1. GaN with an a-Hf$_{0.8}$Lu$_{0.2}$O$_{1.9}$ overlayer: ML-r2SCAN with hybrid band edges (remark: a learned potential made the glass; this method failed a lab check) electron barrier 1.8 eV
2. single-layer ZrNCl/HfTe$_2$ interface: ML-r2SCAN+rVV10 unrelaxed work of separation 0.2 J/m²
3. Zn$_2$SnO$_4$ (zinc tin oxide) (Cmmm), Ni at the Sn position (Ni$_{\mathrm{Sn}}$): ML-HSE06 hybrid DFT (remark: further charges may be stable) transition level above valence band (0/-1) 0.6 eV
4. BaSe (barium selenide) (Fm$\bar{3}$m), Sm at the Ba position (Sm$_{\mathrm{Ba}}$), growth conditions giving the lowest defect formation energy: ML-r2SCAN+rVV10 with HSE06 band edges (remark: further charges may be stable) formation energy with Fermi level in mid gap -0.9 eV
5. single-layer PtS$_2$/CoSi$_2$(110) interface: ML-r2SCAN+rVV10 unrelaxed work of separation 1.1 J/m²
6. Li$_5$Sn$_2$Fe$_5$O$_{12}$ (lithium tin iron oxide) (C2): ML-HSE06 hybrid DFT estimated band gap 1.5 eV
7. Ti4AlBN2 (P63/mmc), (10-11) surface: an ML model of the study of adsorption in HSE06 (starting from r2SCAN's structures) adsorption energy of O by HSE06 -2.9 eV
8. C (R$\bar{3}$m), dilute O substitutional (O$_{\mathrm{C}}$): ML-r2SCAN+rVV10 heat of solution from its element 2.9 eV
9. Ga-Cu-Ni-Ir compound Ga$_2$Cu$_2$Ni$_{15}$Ir$_2$ (P2$_1$2$_1$2): ML-DFT (PBEsol) energy of formation -0.1 eV per atom
10. Rb$_3$Sr$_3$IO$_8$ (R$\bar{3}$m): ML-r2SCAN meta-GGA (remark: without LO-TO splitting) top optical phonon 601 cm⁻¹
11. Y on CdZnTe2(110): ML-r2SCAN meta-GGA interface energy -2.1 J/m²
12. Cs$_3$CuSe$_2$ (cesium copper selenide) (R$\bar{3}$c): ML-r2SCAN+rVV10 hole mass 6 m_e
13. VNi$_2$Ga/Ga$_2$AsSb(001) Schottky junction: ML-r2SCAN meta-GGA interface energy 0.7 J/m²
14. Tb$_3$AuO$_6$ (terbium gold oxide) (P$\bar{1}$): ML-r2SCAN meta-GGA bulk modulus 154 GPa
15. Ag$_2$SeO$_4$(111)/WS$_2$(0001) heterointerface: ML-r2SCAN+rVV10 with HSE06 band edges valence offset (film less substrate) -0.5 eV
16. Tb-Mg-Ni-Al compound Tb$_2$MgNi$_6$Al$_9$ (P6/mmm): ML-r2SCAN meta-GGA shear modulus 78 GPa
17. GaN with an a-Al$_{0.6}$Pr$_{0.4}$O$_{1.5}$ overlayer: ML-r2SCAN with hybrid band edges (remark: a learned potential made the glass; this method failed a lab check; 4f levels left out) electron barrier 2.1 eV
18. β-Al1.25In0.25Ga0.5O3/β-Al0.75Ga1.25O3 on β-AlIn0.25Ga0.75O3(−201): an ML model of a dielectric-dependent hybrid with spin–orbit coupling (remark: this method failed a lab check) hole barrier from the first layer into the second 0.0 eV
19. ZrW2C3 (Cc): ML-r2SCAN meta-GGA shear modulus 203 GPa
20. CoSb2 (Pnnm): ML-r2SCAN meta-GGA plasma frequency 3.3 eV
21. a-Ni$_{50}$Co$_{37}$P$_{13}$: ML-r2SCAN meta-GGA (remark: a learned potential made the glass; the modulus is about 15% above a fully relaxed glass's) Young's modulus 135 GPa
22. In$_{0.4375}$Ga$_{0.5625}$As–In$_{0.375}$Al$_{0.625}$As heterointerface on a (001) In$_{0.25}$Al$_{0.75}$As substrate: ML-HSE06 with spin–orbit coupling (remark: this method failed a lab check) hole barrier from the first layer into the second 0.3 eV
23. chalcopyrite MgGeAs$_2$, (001) facet, from the bulk band edges: ML-r2SCAN+rVV10 ionization potential 5.3 eV
24. Cd$_2$AsPO$_7$ (Cmc2$_1$), Li at the Cd position (Li$_{\mathrm{Cd}}$): ML-r2SCAN with HSE06 band edges (remark: further charges may be stable) transition level above valence band (0/-1) 1.4 eV
25. Ti$_4$Ge (titanium germanide) (I4/m), neutral vacancy on the Ti sublattice (V$_{\mathrm{Ti}}$), Ti-rich chemical potentials: ML-r2SCAN meta-GGA defect formation energy 1.6 eV
26. InMo(BO$_3$)$_2$ (C2/c), (010) facet, from the bulk band edges: ML-HSE06 hybrid DFT ionization potential 6.4 eV
27. Zr$_3$In/Ge(001) Schottky junction: ML-r2SCAN with HSE06 band edges (remark: this method failed a lab check) electron barrier 0.4 eV
28. P4mm BaTiO3(110) on F-43m CuBr(110): ML-r2SCAN+rVV10 (remark: this method failed a lab check) work of separation 0.8 J/m²
29. TiMnCoSn (F-43m): ML-r2SCAN meta-GGA bulk modulus 111 GPa
30. SnGeTe2 (Pm), Sn on Te's site: ML-r2SCAN with HSE06 band edges (remark: further charges may be stable) transition level above valence band (+1/0) 0.0 eV
31. PdIn$_3$O$_6$ (palladium indium oxide) (R$\bar{3}$): ML-r2SCAN meta-GGA energy of formation -1.4 eV per atom
32. K3NaMn2Te2O12 (Cm), (010) surface: ML-r2SCAN+rVV10 ionization potential 4.7 eV